Learned estimates of DFT results for known or invented materials (not calculations):

Calculations on trigonal MgCd₂P₂ [P-3m1] with ML-r2SCAN yield a longitudinal sound velocity vL of 4.60 km/s.
Calculations on trigonal BaPtCu₂Ge₂ [P-3m1] with ML-r2SCAN yield a longitudinal sound velocity vL of 3.85 km/s.
Calculations on orthorhombic ordered SeGa₁.₅Al₀.₅ [Cmmm] with ML-r2SCAN yield a longitudinal sound velocity vL of 4.01 km/s.
Calculations on orthorhombic Sr₅Ge₃F [Pmmm] with ML-r2SCAN yield a longitudinal sound velocity vL of 4.12 km/s.